{"compound": "monoclinic Au3Rh2Ga4", "space_group": "C2/m", "method": "ML-r2SCAN meta-GGA", "density [g/cm³]": 12.6}
{"compound": "monoclinic LiCuZnGeO4", "space_group": "Pc", "method": "ML-r2SCAN meta-GGA", "density [g/cm³]": 4.90}
{"compound": "IrPd3Al4", "space_group": "R3", "method": "ML-r2SCAN meta-GGA", "density [g/cm³]": 8.97}
{"compound": "monoclinic Th2Hf2As3", "space_group": "C2/m", "method": "ML-r2SCAN meta-GGA", "density [g/cm³]": 10.6}
{"compound": "tetragonal Cs2NaBiBr6", "space_group": "P4_2nm", "method": "ML-HSEsol", "density [g/cm³]": 4.44}
{"compound": "tetragonal Sc3Ge2", "space_group": "I-42d", "method": "ML-r2SCAN meta-GGA", "density [g/cm³]": 4.55}
{"compound": "LuGa7In8As8P8", "space_group": "P1", "method": "ML-r2SCANh", "density [g/cm³]": 5.10}
{"compound": "orthorhombic CuCoBaNiS4", "space_group": "P222_1", "method": "ML-r2SCAN+rVV10", "density [g/cm³]": 4.74}